# ML estimates for known or invented materials (not calculations)

When monoclinic Ir5Au2In4 (P2/c, no. 13) is calculated with ML-r2SCAN meta-GGA, the energy of formation is -0.1 eV per atom. When the delafossite PtCoO2(0001)/cubic perovskite RbCaF3(110) contact is calculated with ML-r²SCAN+rVV10 with HSE06 band edges (remark: this method failed a lab check), the electron barrier is 2.9 eV.